| compound | symmetry | case | functional | ionization potential (IP) [eV] |
|---|---|---|---|---|
| BaY2S4 | Cmce | (100) surface | ML-DFT (r2SCAN) | 5.49 |
| CdTeO4 | Cmmm | (010) surface | ML-DFT (r2SCAN) | 7.57 |